{"formula": "InAs (100)/Sb₂Se₃ (100) stack", "xc": "ML-r²SCAN+rVV10", "remark": "this method failed a lab check", "interfacial work of separation [J/m^2]": 0.34}
{"formula": "Ge₂Sb₂S₅", "sg": "Pnnm", "xc": "ML-r²SCAN+rVV10", "formation energy [eV/atom]": -0.26}